Q: What does ML-r2SCAN with hybrid band edges give for the Si3Ge–a-Y0.7B0.3O1.5 interface (remark: a learned potential made the glass; this method failed a lab check)?
A: The electron barrier is 2.32 eV.

Q: What does ML-DFT (r2SCAN) give for a Ba2YInS5(010) slab [Cmc21] (from the bulk band edges)?
A: The ionization potential is 6.36 eV.

Task: estimate the ML-r2SCAN with HSE06 band edges result for a missing nitrogen atom (v_N) in ZnZr2N2Se2 [R3m] (remark: further charges may be stable).
Answer: transition level above valence band (+1/0) 1.41 eV

Task: estimate the ML-r2SCAN+rVV10 with HSE06 band edges result for a marcasite-type OsSb2 (010)/cubic Ge (100) heterostructure, lattice match 3.
Answer: valence offset (film less substrate) -0.91 eV

Task: estimate the ML-r2SCAN with HSE06's shift result for amorphous Si0.51B0.4Ca0.09O1.71 (remark: a learned potential made the glass; this method failed a lab check).
Answer: estimated Tauc gap 7.43 eV

Task: estimate the ML-DFT (r2SCAN) result for Zr6Pb2C5 [P-3m1].
Answer: estimated band gap 0.00 eV

Q: What does ML-r2SCAN+rVV10 with HSE06 band edges give for Os (0001) on a wolframite-structured MgWO4 (−111) substrate?
A: The electron barrier is 1.14 eV.

Task: estimate the ML model of a dielectric-dependent hybrid with spin–orbit coupling result for the junction between AgNbO3 and BaSn0.5Hf0.5O3 on KTa0.5Nb0.5O3(001) (remark: this method failed a lab check).
Answer: hole barrier from the first layer into the second 1.21 eV

Task: estimate the ML-DFT (r2SCAN) result for a neutral missing tantalum atom (v_Ta) in HfTa3 [Fm-3m] (in the tantalum-rich limit).
Answer: formation energy 2.39 eV

Q: What does ML-hybrid DFT (HSE06) give for the (001) surface of CuAuSe4 [P21/m] (from the bulk band edges)?
A: The ionization potential is 5.24 eV.

Task: estimate the ML-r2SCAN+rVV10 result for amorphous Ge33Se39Te28 (remark: a learned potential made the glass).
Answer: formation energy -0.09 eV/atom

Q: What does ML-DFT (r2SCAN) give for CeTi3GaSi2Ru3 [P6/mmm]?
A: The bulk modulus is 166 GPa.